# Properties predicted by machine learning for known or invented materials (not simulated directly)

[ML-r²SCAN+U] (1 1 -2) monoclinic K2NaMnO4 surface [P21/m, no. 11], from the bulk band edges: ionisation energy = 4.59 eV
[ML-r²SCAN+U+rVV10] orthorhombic Li2MnGeI6 [Pca21, no. 29]: predicted band gap = 2.71 eV
[ML-r²SCAN+rVV10] (1 0 0) monoclinic Sb2NSe2 surface [C2/m, no. 12], from the bulk band edges: ionisation energy = 4.81 eV
[ML-r²SCAN+rVV10] double-layer InTeCl (remark: this method failed a lab check): work of separation W_sep = 0.211 J m⁻²
[ML-r²SCAN+U] rhombohedral NdFeO3 (neodymium ferrite) [R3c, no. 161], temperature: 300 K: κ_L (isotopically pure) = 4.5 W/mK
[ML-r²SCAN+rVV10] amorphous Sb70Ga14Zn10W6 oxide (remark: a learned potential made the glass): energy of formation ΔE_f = -1.60 eV per atom
[ML-r²SCAN+rVV10] trigonal Na4Ho3ScTe8 [P-3m1, no. 164]: bulk modulus K = 36.1 GPa
[ML-DFT-r2SCAN] orthorhombic Y2BeSi2 [Amm2, no. 38]: bulk modulus K = 94 GPa
[ML-DFT-r2SCAN] rhombohedral CaAl6In6Ga2Rh9 [R3m, no. 160]: plasma energy = 3.85 eV
[ML-r²SCAN+rVV10] triclinic UNSOF5 [P-1, no. 2]: shear modulus μ = 14.1 GPa
[ML-DFT-r2SCAN] orthorhombic LaCr5P2 [Immm, no. 71]: bulk modulus K = 84 GPa
[ML-r²SCAN+rVV10] triclinic C15H18N2O2S [P-1, no. 2]: predicted band gap = 3.08 eV
[ML-r²SCAN+rVV10 with HSE06 band edges] Co(0001)–1L HfSe2 interface (remark: this method failed a lab check): barrier height Φ_Bn = 0.20 eV
[ML-DFT-HSE06] amorphous As30Te8Ge10Se52 (remark: a learned potential made the glass): predicted band gap excluding tail states = 2.09 eV
[ML-DFT-r2SCAN] amorphous Si68Y25B7 oxynitride with 35% N (remark: a learned potential made the glass): zero-frequency dielectric constant = 9.1
[ML-r²SCAN+rVV10] (1 0 1) monoclinic KYGeS3 surface [P21/m, no. 11], from the bulk band edges: ionisation energy = 4.45 eV
[ML-DFT-r2SCAN] (1 3 0) orthorhombic Sc2FeRu2Rh3Ga2 surface [Pbam, no. 55]: surface energy σ = 2.14 J m⁻²
[ML-DFT-r2SCAN] V4InAlN2 [P-6m2], (11-22) surface: surface energy σ = 1.69 J m⁻²
[ML-r²SCAN+rVV10 with HSE06 band edges] Cd(0001) on LiNbO3(11−20) (lithium niobate structure): barrier height Φ_Bn = 0.53 eV
[ML-HSEsol] orthorhombic ScInO3 [Pnma, no. 62]: predicted band gap = 4.50 eV
[ML-DFT-r2SCAN] LiTi2SbO6 [P-3], (0001) surface: ionisation energy = 5.74 eV
[ML-r²SCAN, from the Fermi surface] Zn3Mo2N4 [I4/mmm]: mean intraband plasma frequency = 3.53 eV
[ML-r²SCAN+rVV10 with HSE06 band edges] orthorhombic ZnBe2Se2S [Imm2, no. 44], interstitial zinc (remark: further charges may be stable): (+/0) CTL above the VBM = 2.34 eV
[ML-r²SCAN+rVV10 with HSE06 band edges] Pr2O3(100) [Ia-3]/InGaSb2(100) [P-4m2] [zincblende (110)] interface (remark: 4f levels left out): barrier height for holes going from Pr2O3 to InGaSb2 = -2.71 eV